| compound | space group | system | theory | remark | result |
|---|---|---|---|---|---|
| Ba3H5Br | I4_1/acd, No. 142 | (001) surface | ML-r²SCAN+D4 | - | surface energy γ 0.39 J m⁻² |
| glassy Ge0.4As0.13Se0.47 | - | - | ML-r²SCAN+D3 | a learned potential made the glass | formation energy E_f -0.09 eV/atom |
| amorphous In17Sb3Te80 | - | - | ML-r²SCAN with HSE06's shift | a learned potential made the glass; this method failed a lab check | predicted E_Tauc 0.66 eV |
| Mn3O3N2 | Iba2, No. 45 | (010) surface, from the bulk band edges | ML-HSE06 | - | ionization energy 6.10 eV |
| Ag (111) on RuO2 (101) | - | - | ML-r²SCAN+rVV10 | this method failed a lab check | work of separation 1.31 J m⁻² |
| Y4Ag2In | C2/m | - | ML-r2SCAN | - | plasma energy ħω_p 2.38 eV |
| Cu4RhGa5 | P4/mmm, No. 123 | - | ML-r2SCAN | - | formation enthalpy -0.16 eV/atom |
| Fe5Ge2C | I4/mmm | (001) surface | ML-r2SCAN | - | WF 4.62 eV |
| amorphous Nb60Lu40 oxynitride with 50% N | - | - | ML-r²SCAN+rVV10 | a learned potential made the glass | ΔE_f -2.32 eV/atom |
| GeAsS | C2/m, No. 12 | N substitutional on S (N_S) | ML-r²SCAN+rVV10 with HSE06 band edges | further charges may be stable | (0/1−) charge transition level above the VBM 0.44 eV |
| 1L MoTe2 contacted by Pd (100) | - | - | ML-r²SCAN+rVV10 | - | work of adhesion W_adh for rigid separation 1.71 J m⁻² |
| P42/mnm TaO2(100) on P4/nmm LaCuOS(102) | - | - | ML-r²SCAN+rVV10 with HSE06 band edges | this method failed a lab check | electron barrier height 1.39 eV |
| VPd2 on Si(001) | - | - | ML-r²SCAN with HSE06 band edges | this method failed a lab check | electron barrier height 0.61 eV |
| YNbIr2Sb2 | Pmn21 | Nb vacancy | ML-r²SCAN with HSE06 band edges | further charges may be stable | (1+/0) charge transition level above the VBM 0.38 eV |
| Tm5Mg4Al5S16 | P3m1 | - | ML-r2SCAN | without LO-TO splitting | maximum zone-center phonon frequency (no LO-TO splitting) 504 1/cm |
| Cu3HfO6 | Ibca | - | ML-r²SCAN+U | - | formation enthalpy -1.54 eV/atom |
| amorphous Al55Si45 oxynitride with 20% N | - | - | ML-r²SCAN+rVV10 | a learned potential made the glass | tensile modulus 139 GPa |
| Sc (0001) on rutile-structured SiO2 (100) | - | - | ML-r²SCAN+rVV10 with HSE06 band edges | - | electron barrier height 2.45 eV |
| Ba (110) on ε-TaN-structured TaN (10−11) | - | - | ML-r²SCAN+rVV10 | this method failed a lab check | work of separation 1.88 J m⁻² |
| BiAlS2 | P3m1, No. 156 | (01-12) surface | ML-r2SCAN | - | WF 4.57 eV |
| β-AlIn0.5Ga0.5O3/β-(Al0.375Ga0.625)2O3 heterojunction on β-Ga2O3(−201) | - | - | an ML model of a dielectric-dependent hybrid + SOC | this method failed a lab check | E_c(β-Al0.75Ga1.25O3) - E_c(β-AlIn0.5Ga0.5O3) 0.28 eV |
| In(101) on SnO2(110) (rutile structure) | - | - | ML-r²SCAN+rVV10 with HSE06 band edges | - | electron barrier height -0.49 eV |
| glassy Te0.46La0.43Sr0.11O1.675 | - | - | ML-HSE06 | a learned potential made the glass | predicted bandgap with tail states 3.99 eV |
| LaPr2ScN4 | Ima2, No. 46 | (010) surface | ML-r²SCAN+rVV10 | 4f levels left out | ionization energy 2.98 eV |
| Ca2MnHfO6 | P2_1/c, No. 14 | - | ML-r²SCAN+U | - | bulk modulus 184 GPa |
| glassy Ga0.11Ge0.2Te0.57S0.12 | - | - | ML-r²SCAN+D3 | a learned potential made the glass | formation energy E_f -0.10 eV/atom |
| AgZn6Al17O32 | P-4m2, No. 115 | - | ML-r2SCAN | - | shear modulus 97 GPa |
| Sr9Ga4P3N15 | I4/mmm | - | ML-r2SCAN | - | bulk modulus 109 GPa |
| AgHF2 | I4/mcm, No. 140 | native F interstitial (F_i), in the growth environment that most promotes this defect | ML-r²SCAN with HSE06 band edges | further charges may be stable | defect formation energy with E_F halfway between the VBM and CBM 0.39 eV |
| ZnGaAlTe2Se2 | C2, No. 5 | - | ML-r²SCAN+rVV10 | - | hole mass 0.55 m_0 |
| Li (110) on zinc blende-structured BN (110) | - | - | ML-r²SCAN+rVV10 | this method failed a lab check | work of separation 1.23 J m⁻² |
| glassy HfScSrOxNy (Hf:Sc:Sr = 64:20:16, O:N = 61:39) | - | - | ML-r2SCAN | a learned potential made the glass | static dielectric constant 20.5 |